ML-hybrid DFT (HSE06) gives monoclinic Br4 Mg1 Rb2 (space group P2_1/m, #11) an estimated band gap of 5.20 eV.
ML-hybrid DFT (HSE06) predicts that monoclinic Al1 Ca1 Li1 Mg1 S4 (space group Pc, #7) has an electronic permittivity of 3.87.
ML-DFT (r2SCAN) gives monoclinic Ag1 Au2 Ge6 Pd3 Sr24 (space group C2/m, #12) an energy of formation of -0.50 eV per atom.
ML-DFT (r2SCAN) predicts that amorphous Al43Ta30La20Sb7 oxide (remark: a learned potential made the glass) has a formation energy of -3.14 eV/atom.
ML-r2SCAN+rVV10 predicts that a dilute Si solute in Mg (space group R-3m) has a heat of solution from its element of 0.14 eV.
ML-r2SCAN+rVV10 predicts that amorphous tantalum tungsten oxide (Ta0.83W0.17O2.585) (remark: a learned potential made the glass) has a density of 7.02 g/cm³.
ML-r2SCAN0 gives monoclinic Ce1 F7 Ga1 (space group P2_1, #4) a static permittivity of 9.2.
ML-DFT (r2SCAN) gives a neutral V_Cs center in tetragonal Cs4 Hf1 Te4 (space group I-42m, #121) (Cs-rich conditions) a defect formation energy of 3.20 eV.